Compound & Space group & Functional & Spectral reflectance R(λ) at 450 nm [%] \\
\hline
Sr$_2$AlCu$_2$Pt & Imma, no. 74 & ML-DFT-r2SCAN & 50.4 \\
YTeInAl & Pmmm, no. 47 & ML-DFT-r2SCAN & 52.9 \\